# Surrogate-model predictions for materials that may not exist (not calculations)

YSb2S4Cl [C2/m], at 300 K
functional: ML-r2SCAN+rVV10
isotopically pure lattice thermal conductivity: 1.56 W/(m K)

PrO(NO$_3$) [Aem2, No. 39], temperature: 300
functional: ML-r2SCAN
mean lattice thermal conductivity with one isotope of each element at 300 K by the Boltzmann equation in r2SCAN: 1.74 W/(m K)